Learned estimates of DFT results for real and hypothetical materials (not calculations):

Crystal	Symmetry	Theory	WF [eV]
Zn3Ag2Hf (103)	P4/mmm, No. 123	ML-DFT (r2SCAN)	4.38